# Predictions of a model fitted to DFT for possibly hypothetical materials

ReIn<sub>26</sub>C<sub>26</sub>Se in F-43m was studied in ML-r2SCAN+rVV10, where its magnetic energy difference ΔE = E<sub>other</sub> − E<sub>FM</sub> (lowest-energy other order) equals 0 meV per magnetic atom.

Within ML-DFT (r2SCAN), MnOBr in C2/m is found to have a magnetic energy difference ΔE = E<sub>other</sub> − E<sub>FM</sub> (lowest-energy other order) of -29 meV per magnetic atom.

TiV<sub>2</sub>Cr in Fm-3m was studied in ML-DFT (r2SCAN), where its magnetic energy difference ΔE = E<sub>other</sub> − E<sub>FM</sub> (lowest-energy other order) equals -128 meV per magnetic atom.

CrPF in P4/mmm was studied in ML-DFT (r2SCAN), where its magnetic energy difference ΔE = E<sub>other</sub> − E<sub>FM</sub> (lowest-energy other order) equals -27 meV per magnetic atom.

Within ML-PBE0, CoIrO<sub>4</sub> in Cmmm is found to have a magnetic energy difference ΔE = E<sub>other</sub> − E<sub>FM</sub> (lowest-energy other order) of -7 meV per magnetic atom.

Within ML-DFT (r2SCAN), VNiO<sub>3</sub> in P2<sub>1</sub>/c is found to have a magnetic energy difference ΔE = E<sub>other</sub> − E<sub>FM</sub> (lowest-energy other order) of -31 meV per magnetic atom.

Within ML-r2SCAN+U, Ba<sub>3</sub>FeWO<sub>7</sub> in I4mm is found to have a magnetic energy difference ΔE = E<sub>other</sub> − E<sub>FM</sub> (lowest-energy other order) of -60 meV per magnetic atom.

ScFe<sub>4</sub>Co<sub>3</sub> in P4/mmm was studied in ML-DFT (r2SCAN), where its magnetic energy difference ΔE = E<sub>other</sub> − E<sub>FM</sub> (lowest-energy other order) equals 106 meV per magnetic atom.